Values estimated by a neural network (not calculations)

ML-DFT (r2SCAN) run on titanium monoantimonide–gallium nitride (101̄0) interface finished: interface energy = 0.20 J/m²
ML-DFT (r2SCAN) run on Hf2Au on AlP(110) finished: interface energy = 0.59 J/m²
ML-DFT (r2SCAN) run on titanium aluminide–6H-SiC(0001̄) interface finished: interface energy = 0.66 J/m²
ML-DFT (r2SCAN) run on Co2Si on Si(001), with segregated Se finished: interface energy = 0.72 J/m²
ML-DFT (r2SCAN) run on iron–O-terminated diamond(111) interface finished: interface energy = -1.28 J/m²
ML-DFT (r2SCAN) run on TaNi₂Ga–beryllium telluride (001) interface finished: interface energy = 1.05 J/m²
ML-DFT (r2SCAN) run on Ti3Pt5 on InAlAs2(110) finished: interface energy = 0.82 J/m²
ML-DFT (r2SCAN) run on dinickel germanide–zinc oxide (0001) interface finished: interface energy = 1.42 J/m²
ML-DFT (r2SCAN) run on WGe2 on CdSe(10-10) finished: interface energy = 1.31 J/m²
ML-DFT (r2SCAN) run on YAu–4H-SiC(0001̄) interface finished: interface energy = 1.45 J/m²
ML-DFT (r2SCAN) run on Rh₂Sb–aluminum arsenide (001) interface finished: interface energy = 0.53 J/m²
ML-DFT (r2SCAN) run on Pt₃Sn–Ga₂AsP(001) interface finished: interface energy = 0.21 J/m²
ML-DFT (r2SCAN) run on titanium–indium phosphide (110) interface finished: interface energy = -1.95 J/m²
ML-DFT (r2SCAN) run on dirhodium phosphide–aluminum phosphide (001) interface finished: interface energy = 1.02 J/m²
ML-DFT (r2SCAN) run on tetraberyllium boride–aluminum nitride (101̄0) interface finished: interface energy = 2.23 J/m²
ML-DFT (r2SCAN) run on Nb3Sb on 6H-SiC(0001) finished: interface energy = 1.85 J/m²
ML-DFT (r2SCAN) run on ZrGe on N-terminated diamond(001) finished: interface energy = 1.78 J/m²
ML-DFT (r2SCAN) run on MoIr–6H-SiC(0001) interface finished: interface energy = 1.22 J/m²
ML-DFT (r2SCAN) run on ScSb on AlGaN2(0001) finished: interface energy = 0.26 J/m²
ML-DFT (r2SCAN) run on Ir₂Si–zinc oxide (0001) interface finished: interface energy = 0.50 J/m²
ML-DFT (r2SCAN) run on dimolybdenum nitride–gallium antimonide (001) interface finished: interface energy = 0.97 J/m²
ML-DFT (r2SCAN) run on Zr2Ag on InGaP2(110) finished: interface energy = -1.43 J/m²
ML-DFT (r2SCAN) run on ZrIr2 on 4H-SiC(0001) finished: interface energy = 1.21 J/m²
ML-DFT (r2SCAN) run on trivanadium silicide–InGaP₂(001) interface finished: interface energy = 0.23 J/m²